A fitted model's guesses for real and hypothetical materials:

[ML-r²SCAN+rVV10] orthorhombic C6Na7BrO3 (space group No. 19): electron effective mass m* = 1.97 m_0
[ML-r2SCAN meta-GGA] Na3Sr2NbTe6 (space group C2/m): electron effective mass m* = 0.90 m_0
[ML-r²SCAN+U, without spin-orbit coupling, over all directions] Sr2FeSbS6 (space group P-1): electron effective mass m* = 1.17 m_0
[ML-r2SCAN meta-GGA] orthorhombic KUTaO6 (space group No. 74): electron effective mass m* = 28 m_0
[ML-r2SCAN meta-GGA] monoclinic SbPS4 (space group No. 14): electron effective mass m* = 0.98 m_0
[ML-r2SCAN meta-GGA] monoclinic CuZn(SeO4)2 (space group No. 14): electron effective mass m* = 12.9 m_0
[ML-r2SCAN meta-GGA] orthorhombic Na2ErWO4(PO4) (space group No. 73): electron effective mass m* = 3.8 m_0
[ML-r2SCAN meta-GGA] monoclinic SrTaF7 (space group No. 11): electron effective mass m* = 15.5 m_0